At the ML-r2SCAN+rVV10 with HSE06 band edges level, Fm-3m Cs2ZrCl6 (100) contacted by Pnma NiSi (011) (remark: this method failed a lab check) shows an electron barrier of 1.5 eV.